All results below come from a machine-learned surrogate that estimates what the named method would give; none is a calculation or measurement. Some random noise has been added.

We report the estimated r2SCAN segregation energy (energy change on moving the dopant from inside the semiconductor to its most stable interface site) for an interstitial Hf atom at an interface site in the alpha-FeSi2/Ge(001) stack (remark: an idealized interface) as about -4.0 eV.
Next is an interface holding O at a dose of 3.4e14 cm^-2 between Mo(110) and ZrN(110) (rock salt structure) (remark: not checked against measurements), where estimated r2SCAN puts the work of separation at about 1.8 J/m2.
Estimated interfacial segregation energy for an interstitial C atom sitting between the Gd3Si5 film and the SiGe(110) surface (remark: an idealized interface) (estimated r2SCAN): -3.1 eV.
For a pair of adjacent defects in SiGe (F-43m) comprising one Ru atom in place of a host Ge atom and one Zn atom in place of a host Ge atom, estimated HSE06 gives the binding energy (separated minus paired, all defects neutral) as about 0.24 eV.
Estimated HSE06 | Ge with an interstitial S atom sitting right next to a single Ga atom replacing Ge | pair binding strength (energy by which the neutral pair lies below its separate neutral constituents) | about 0.6 eV
For Cu(111) on B-ended ZrB2(0001) (aluminium diboride structure) with Cr impurities at 1.2e15 cm⁻² between them (remark: this method has passed no lab check, and failed one on pairs that react), we find the estimated r2SCAN+rVV10 relaxed work of adhesion to be about 4.3 J/m².
For an interface holding 4.8 atoms of H per square nanometre between NiAl(110) and Ti2N(110) (anti-rutile structure) (remark: this method has passed no lab check, and failed one on pairs that react), estimated r2SCAN+rVV10 gives the relaxed separation energy per unit area as 1.9 J/m2.
In the case of La(111) in contact with TaB(111) (CrB structure) across an interface containing 9.8 atoms of H per square nanometre (remark: this method has passed no lab check, and failed one on pairs that react), the relaxed separation energy per unit area from estimated r2SCAN+rVV10 is 2.5 J/m².
Next is Ga occupying one Si site at the interface that Si(111) forms with CoSi2 (fluorite type) (remark: an idealized interface), where estimated r2SCAN puts the segregation energy (dopant energy at the best interface site minus that inside the semiconductor) at -0.8 eV.
For an extra Ag atom between lattice sites in the interfacial region of Ta3Au/Si(110) (remark: an idealized interface), we find the estimated r2SCAN segregation energy (final minus initial energy as the dopant leaves the semiconductor interior for the best interface site) to be about -2.7 eV.
What does estimated HSE06 give for the pair dissociation energy (energy needed to split the neutral pair into isolated neutral defects) of the Sb-on-S substitution as a nearest neighbour of the N_S substitutional defect in monolayer MoS2? about 1.08 eV.
Estimated pair binding energy (neutral charge states, negative if unbound) for substitutional Ba on the Zr site and B on the Zr sublattice in adjacent positions in the ZrO2 (P21/c) lattice (estimated HSE06): 0.63 eV.
Within the estimated HSE06 approximation, the pair binding energy (energy of the isolated neutral defects minus that of the neutral pair) for the nearest-neighbour configuration of interstitial Zr and O substituting for Si in Si (Fd-3m) takes the value about 2.7 eV.
Note that the estimated HSE06 pair dissociation energy (energy needed to split the neutral pair into isolated neutral defects) for the H_Si substitutional defect as a nearest neighbour of Co substituting for Si in silicon is 1.27 eV.
